C20H14O10Zn [P-1, no. 2], diffusion of interstitial zinc, ion charge: 4, path: the easiest; ML-r²SCAN on a learned potential's paths; barrier height for migration: 0.77 eV